- Hf8Te5 (R-3m): ML-r²SCAN Debye velocity 2.08 km s⁻¹